Compound; Symmetry; Case; Functional; Remark; Result
C5H11GdO8; P2_1/m; -; ML-r2SCAN+rVV10; -; shear modulus 13.7 GPa
barium manganese hafnium oxide BaMnHfO6; C2; at 300 K; ML-r2SCAN+U; -; isotopically pure lattice thermal conductivity 2.90 W/(m K)
ordered CdSe0.75S0.25; Pmn2_1; Cd-site Mg; an ML model of the study of a defect (r2SCAN+rVV10, against HSE06's band edges, with one trapped carrier's self-interaction removed); further charges may be stable; defect's formation energy in mid-gap, under the growth that favours it 0.07 eV
(11-20)-oriented ordered AlSe0.5S0.5 surface; R3m; -; ML-DFT (r2SCAN); -; surface energy 0.79 J/m2
Ga2O3; C2/m; Cl on O's site; ML-DD-RSH-CAM; further charges may be stable; transition level above valence band (0/-1) 5.85 eV
monolayer ZrSe2 on 1T-TaSe2; -; -; ML-r2SCAN+rVV10 with HSE06 band edges; this method failed a lab check; electron barrier 0.26 eV
CdClF; R-3m; -; ML-r2SCAN+rVV10; -; formation energy -1.97 eV/atom
MgMoN2 (10-10) [P6_3/mmc] on a CaGa4O7 (20-1) [C2/c] substrate, lattice match 2; -; -; ML-r2SCAN+rVV10 with HSE06 band edges; -; valence offset (film less substrate) 4.06 eV
Bi7Ga16PS32; I4; -; ML-DFT (r2SCAN); -; shear modulus 20.6 GPa
amorphous Si0.55Al0.35Y0.1O1.77; -; -; ML-hybrid DFT (HSE06); a learned potential made the glass; predicted gap with tail states 5.77 eV
YSi/Ge (110) contact; -; -; ML-DFT (r2SCAN); -; interface energy -0.16 J/m²
AsSe2; C2/m; -; ML-optB86b-vdW; -; predicted band gap 0.43 eV
amorphous Se0.49S0.34Ge0.17; -; -; ML-DFT (r2SCAN); a learned potential made the glass; static dielectric constant 6.52
I8In2Si; C2/m; -; ML-r2SCAN+rVV10; -; hole mass 1.67 m_e
gold scandium tin sulfide AuScSnS3; Pnma; -; ML-r2SCAN and r2SCAN+rVV10; -; static dielectric constant 26.8
Sr2AuP; P21/m; (10-1) surface; ML-r2SCAN+rVV10; -; ionization energy 3.16 eV